crystal, method, remark, formation energy per atom (ΔEf) [eV atom⁻¹]
Y₀.₆Si₀.₃₇Ta₀.₀₃O₁.₇₁ glass, ML-r2SCAN meta-GGA, a learned potential made the glass, -3.47
Si₀.₄₅Al₀.₃₈La₀.₁₇O₁.₇₂ glass, ML-r2SCAN meta-GGA, a learned potential made the glass, -3.15
"silicon tantalum yttrium oxynitride glass (Ta/(Si+Ta+Y) = 0.34, Y/(Si+Ta+Y) = 0.22, N/(N+O) = 0.28)", ML-r2SCAN meta-GGA, a learned potential made the glass, -2.53
Te₀.₅₃Ge₀.₂₇Sb₀.₂ glass, ML-r2SCAN+D3, a learned potential made the glass, 0.03
amorphous S33Ga8Se59, ML-r2SCAN+D3, a learned potential made the glass, -0.03
Se₀.₇₄Si₀.₁₅Te₀.₁₁ glass, ML-r2SCAN+D3, a learned potential made the glass, -0.12
amorphous (SiO2)0.549(SrO)0.309(Al2O3)0.143, ML-r2SCAN meta-GGA, a learned potential made the glass, -3.12
Mg₀.₅₄Si₀.₄₃Y₀.₀₃O₁.₄₅ glass, ML-r2SCAN meta-GGA, a learned potential made the glass, -2.96
Si₀.₅₅Y₀.₃₄Mg₀.₁₁O₁.₇₂ glass, ML-r2SCAN meta-GGA, a learned potential made the glass, -3.23
amorphous As28Se72, ML-r2SCAN+D3, a learned potential made the glass, 0.01
S₀.₇Si₀.₁₈Te₀.₁₂ glass, ML-r2SCAN+D3, a learned potential made the glass, -0.29
Sr₀.₅₉Si₀.₄₁O₁.₄₁ glass, ML-r2SCAN meta-GGA, a learned potential made the glass, -3.18